Crystal & Symmetry & Method & Hole eff. mass (c direction) [mₑ] \\
\hline
K₂Na₂Sm₄Ta₂O₁₃ & C2/c & ML-DFT (r2SCAN) & 8 \\